Properties predicted by machine learning for materials that may not exist:

ML-rev-vdW-DF2 gives Sb5Se6 (P3) a net magnetic moment μ of 0.000 μB per atom.